Compound & Symmetry & Functional & Average interband contribution to Im(ε) in the 800–2500 nm range \\
\hline
Ti₆PtSb₂ & P-62m & ML-r2SCAN & 39.1 \\
TaCaW2 & P4/mmm & ML-r2SCAN & 30.2 \\
Ti2MoGe2 & P4/mbm & ML-r2SCAN & 40.8 \\
ZrTeS & P2₁/m & ML-r2SCAN+rVV10 & 7.1 \\
PdIn₂S₄ & Fd-3m & ML-r2SCAN & 8.9 \\
Ca5Pb3 & P63/mcm & ML-r2SCAN & 13.7 \\
SrLaC₂Sn₂ & P4mm & ML-r2SCAN & 13.6 \\
Ba8Ca4Zr6CoIr2Au3 & Amm2 & ML-r2SCAN & 30.6 \\
Pt₂AgPd₄ & R-3m & ML-r2SCAN & 52.5 \\
Y₃Pt₄Ga₇ & Imm2 & ML-r2SCAN & 40.2 \\
La₄Hf₅Ga₁₂Ge₁₁ & P-31m & ML-r2SCAN & 46.0 \\
Zr₅RhZn₄ & P4/mmm & ML-r2SCAN & 36.1 \\
Sc₂Ni₃AlSi₄ & P-4m2 & ML-r2SCAN & 23.6 \\
Hf₃Sc₁₅Al₈CuRu₁₂ & P4/mmm & ML-r2SCAN & 27.7 \\
Sr2Y3InAg2Ir & P-3m1 & ML-r2SCAN & 33.7 \\
Fe3Pd5 & I222 & ML-r2SCAN & 36.3 \\